All values below are estimates from a machine-learned model of what the named method would give, not calculations or measurements. Some random noise has been added.

The ML-estimated hybrid DFT (HSE06) data give the binding energy of the added interstitial for the complex formed when an extra boron atom between lattice sites joins a vacancy decorated with four Se on adjacent substitutional sites in diamond cubic silicon (Fd-3m, No. 227) (remark: all defects neutral) as 2.61 eV.
Within the ML-estimated hybrid DFT (HSE06) approximation, the E_bind for neutral defects (positive = bound) for a pair made of a Zr substitutional on Ge and an As substitutional on Si in zincblende SiGe (atomically ordered alloy) takes the value about 1.4 eV.
When Ag on Ge's site next to interstitial W in zinc-blende SiGe (F-43m, an ordered alloy) is treated with ML-estimated hybrid DFT (HSE06), the E_bind (isolated defects minus complex) for neutral defects is about 1.5 eV.
Going by ML-estimated hybrid DFT (HSE06), the pairing energy (> 0 is attractive) for neutral defects for the Te–Zn complex (Te_Si–Zn_i) in Si should be 0.72 eV.
For the nickel interstitial held at the vacancy-centred P4V cluster in diamond cubic elemental silicon (#227) (remark: all defects neutral), the incremental interstitial binding energy at the ML-estimated hybrid DFT (HSE06) level of theory is 3.0 eV.
We consider Cl on Ge's site next to F on Ge's site in diamond-cubic Ge (Fd-3m), for which the ML-estimated hybrid DFT (HSE06) pair binding energy (positive = bound) for neutral defects is 2.2 eV.
